Neural-network predictions for possibly hypothetical materials:

[ML-r²SCAN] Pr2Y3Mg3Si3N11 in P-1 (remark: without LO-TO splitting): maximum zone-center phonon frequency (no LO-TO splitting) = 915 1/cm
[ML-r2SCAN+rVV10] trigonal BiNaKCs in P-3m1 (remark: without LO-TO splitting): maximum zone-center phonon frequency (no LO-TO splitting) = 145 1/cm
[ML-r²SCAN] monoclinic CaGeSe2 in Pm (remark: without LO-TO splitting): maximum zone-center phonon frequency (no LO-TO splitting) = 229 1/cm
[ML-r²SCAN] triclinic ordered Ga0.5In1.5O3 in P-1 (remark: without LO-TO splitting): maximum zone-center phonon frequency (no LO-TO splitting) = 674 1/cm
[ML-r2SCAN+rVV10] monoclinic CdRb2Cl2H2 in P21/m (remark: without LO-TO splitting): maximum zone-center phonon frequency (no LO-TO splitting) = 1600 1/cm
[ML-r2SCANh] orthorhombic Fe11O16 in Pcca (remark: without LO-TO splitting): maximum zone-center phonon frequency (no LO-TO splitting) = 721 1/cm
[ML-r²SCAN] triclinic AlCsBrF3 in P-1 (remark: without LO-TO splitting): maximum zone-center phonon frequency (no LO-TO splitting) = 682 1/cm
[ML-r2SCANh] monoclinic ordered Fr3Rb4.5Na2.5Zn5F20 in C2/c (remark: without LO-TO splitting): maximum zone-center phonon frequency (no LO-TO splitting) = 497 1/cm
[ML-r²SCAN] orthorhombic BaGeP2 in Cmce (remark: without LO-TO splitting): maximum zone-center phonon frequency (no LO-TO splitting) = 402 1/cm
[ML-r2SCAN+U] cubic Pt2Mn2O7 in Fd-3m (remark: without LO-TO splitting): maximum zone-center phonon frequency (no LO-TO splitting) = 719 1/cm
[ML-r2SCANh] tetragonal Sm4Si2O7Se3 in I41/amd (remark: without LO-TO splitting): maximum zone-center phonon frequency (no LO-TO splitting) = 1022 1/cm
[ML-r²SCAN] tetragonal Zn6ScNa3O7 in P-4m2 (remark: without LO-TO splitting): maximum zone-center phonon frequency (no LO-TO splitting) = 627 1/cm